Estimates, from a fitted model

For each compound: ML-estimated bandgap [eV]; ML-estimated melting temperature [K]; ML-estimated Debye θ [K]; ML-estimated high-frequency dielectric constant; ML-estimated formation enthalpy [eV/atom]
Pna21 KBeAsO4 | 5.67 1357 440 2.56 -2.2
La$_{1.9}$Sr$_{0.1}$Co$_{2}$Se$_{2}$O$_{3}$ | 1.41 1733 290 6.1 -2.2
CsCd$_{2}$GaSb$_{2}$S$_{7}$ | 2.46 981 190 5.6 -0.73
Ca$_{0.46}$Sr$_{0.54}$Cl$_{2}$ | 7.21 1020 250 2.80 -2.8
Sr$_{3}$Mn$_{3}$Sn$_{2}$B$_{8}$S$_{23}$ | 2.26 1109 280 5.2 -0.9
Ag$_{3}$OI | 1.18 925 140 6.3 -0.27
Ba1.95Sr0.05Eu0.2B2S5.2 | 2.46 1345 240 4.35 -1.5
Ca$_{2}$NbPO$_{7}$ | 4.16 1750 500 3.40 -3.1
K$_{4}$Y$_{4}$As$_{6}$S$_{21}$ | 2.25 946 220 5.1 -1.1
P4$_{3}$32 Li$_{2}$CaMn$_{3}$O$_{8}$ | 1.48 1559 570 5.1 -2.3
EuVS$_{0.6}$Se$_{1.4}$O$_{8}$ | 2.37 1040 340 3.80 -2.0
MgZnSe4Sn | 1.97 1177 220 6.1 -0.8
Zn$_{2}$Pb$_{3}$S$_{8}$ | 1.58 958 200 8.1 -0.48
Ge$_{1.3}$Mn$_{0.7}$Sb$_{2}$Te$_{5}$ | 0.48 831 180 37.5 -0.22
ScGe3Te5 | 0.50 971 200 23.4 -0.48
Nd$_{2}$Re$_{2}$Se$_{2}$O$_{13}$ | 3.35 1151 270 3.84 -2.1
Si$_{2}$Sn$_{3}$Ge$_{3}$Se$_{13}$ | 1.67 913 190 8.5 -0.43
Co$_{3}$In$_{3}$Cd$_{2}$S$_{8}$ | 1.17 1227 240 8.4 -0.62
Nd2Sn2S7 | 1.50 1397 290 8.1 -1.4
P-3m1 Sn$_{2}$Bi$_{2}$Se$_{5}$ | 0.52 944 180 23.2 -0.41
Zn$_{0.01}$Ga$_{0.99}$Sb$_{0.99}$S$_{0.01}$ | 0.70 947 270 14.3 -0.21
Ca$_{2}$NdNbO$_{6}$ | 3.94 2417 470 4.28 -3.4
AuO | 1.09 1020 180 11.7 -0.02
Cu2ZnSn0.57Si0.43S4 | 1.93 1301 330 6.6 -0.63